Machine-learning estimates, not calculations

Compound & Method & Remark & Work of separation [J/m²] \\
\hline
NbB(001) [Cmcm] on Nb(110) [Im$\bar{3}$m] & ML-r²SCAN+rVV10 & - & 4.44 \\
Os(0001) [P6$_3$/mmc] on TiAl(101) [P4/mmm] & ML-r²SCAN+rVV10 & - & 5.85 \\
TiIr$_3$(100) [Pm$\bar{3}$m] on KDyS$_2$(10$\bar{1}$1) [R$\bar{3}$m] & ML-r²SCAN+rVV10 & this method failed a lab check: work of separation & 1.59 \\
Pm-3n W(110) on Pm-3m LaPd3(111) & ML-r²SCAN+rVV10 & - & 3.54 \\
Ni(111) on KCl(001) & ML-r²SCAN+rVV10 & this method failed a lab check: a work of adhesion's change between two substrates & 0.45 \\
TmMg(110) [Pm$\bar{3}$m] on ScAuSn(110) [F$\bar{4}$3m] & ML-r²SCAN+rVV10 & this method failed a lab check: work of separation & 2.56 \\
SrZnO$_2$(100) [Pnma] on SrCN$_2$(01$\bar{1}$2) [R$\bar{3}$m] & ML-r²SCAN+rVV10 & - & 0.49 \\
ZrNi$_3$(10$\bar{1}$0) [P6$_3$/mmc] on BaCO$_3$(100) [Pnma] & ML-r²SCAN+rVV10 & this method failed a lab check: work of separation & 0.99 \\